Machine-learning estimates, not calculations

With ML-estimated HSE06, we obtain for a Mg_Hf substitution next to Ni replacing a Hf atom in monoclinic HfO2 (remark: shallow levels aren't counted) a -2/-3 thermodynamic level (from VBM) of 2.1 eV.

With ML-estimated HSE06, we obtain for interstitial Li beside La replacing a Ge atom in α-quartz GeO2 (P3121) an equilibrium binding energy at the host's own trapped hole's level of -0.35 eV.

With ML-r2SCAN, we obtain for the Cu_Si-V_Si pair in the 0 charge state in SiC (4H) a migration energy of 3.67 eV.

Calculations on the nearest-neighbour pair of In occupying one Y site and the Zn-on-Y substitution in cubic Y2O3 with estimated HSE06 yield a defect-pair binding energy for In_Y(0) + Zn_Y(0) → In_Y–Zn_Y(0) of 0.28 eV.

With ML-r2SCAN, we obtain for substitutional Re on the Y sublattice diffusing with a Y vacancy carrying total charge -4 in YOF (R-3m) (rhombohedral) a migration barrier of 3.13 eV.

With ML-estimated HSE06, we obtain for a F_i interstitial next to an O_i interstitial in alpha-quartz SiO2 (P3221) a binding energy for all-neutral constituents of 1.91 eV.

With estimated HSE06, we obtain for the Al_La-C_O pair in A-type La2O3 (remark: shallow levels aren't counted) an energy of the +2/0 transition above the valence band top of 3.28 eV.

With surrogate HSE06, we obtain for Sr at a site normally held by Zr and the Ta-on-Zr substitution side by side in monoclinic ZrO2 a binding energy for E_F pinned at mid-gap of 0.51 eV.

Calculations on copper in place of one zinc atom next to an O_i interstitial in ZnTe (F-43m) with surrogate HSE06 (remark: shallow levels aren't counted) yield a 0/-1 charge-state transition energy above the VBM of 0.46 eV.

With ML-predicted r2SCAN, we obtain for N on interstitial sites with charge -1 in HfSiO4 (zircon-type) an activation energy for migration of 1.22 eV.

Calculations on substitutional W on the In site immediately neighbouring W at a site normally held by In in zinc-blende InP (F-43m) with ML-predicted HSE06 (remark: shallow levels aren't counted) yield a transition level above valence band (+2/+1) of 0.95 eV.

Calculations on germanium at a magnesium site paired with a Na_i interstitial in rock-salt MgO with estimated HSE06 yield a binding energy in the neutral charge state of 1.2 eV.